Estimates from a network trained on simulations for known or invented materials.

crystal	space group	case	method	remark	result
orthorhombic B2CO5	Cmc21	-	ML-HSE06	-	electronic permittivity 2.8
tetragonal Fe2CoRh	P4/mmm	-	ML-r2SCAN	-	plasma frequency 5.8 eV
orthorhombic Sr6Ir	Imm2	-	ML-r2SCAN	-	bulk modulus 15 GPa
β-(In0.125Ga0.875)2O3/β-Al0.25In0.25Ga1.5O3 heterojunction (substrate: β-Al1.25In0.5Ga0.25O3(001))	-	-	an ML model of a dielectric-dependent hybrid + spin-orbit coupling	this method failed a lab check	hole barrier from the first layer into the second 0.0 eV
amorphous Y43Si26Sr22Ti9 oxide	-	-	an ML model of a learned potential	-	density 4.2 g/cm³
(1 0 -2)-oriented monoclinic Gd10Sc5Mn2Al3O5 surface	Pm	-	ML-r2SCAN	-	work function 3.1 eV
monoclinic CaHf16SnO35	C2	-	ML-PBE0	-	static permittivity 19
orthorhombic MgSc2O4	Pnma	migration of the magnesium vacancy, ion charge: 2, path: the easiest	ML-HSE06 on a learned potential's paths	-	migration barrier 0.7 eV
Sr2CuAg	Pmmn	-	ML-r2SCAN	-	plasma frequency 4.0 eV
amorphous Ge27As9Sb19Te45	-	-	ML-r2SCAN+D3	a learned potential made the glass	formation energy 0.1 eV/atom
I4/mmm xenon difluoride (101) deposited on Immm Rb2PtS2(001)	-	-	ML-r2SCAN+rVV10 with HSE06 band edges	-	valence offset (film less substrate) -2.8 eV
aluminum antimonide/InAlP (In fraction 0.875) heterojunction (substrate: InAs(001))	-	-	ML-HSE06 + spin-orbit coupling	this method failed a lab check	hole barrier from the first layer into the second 0.5 eV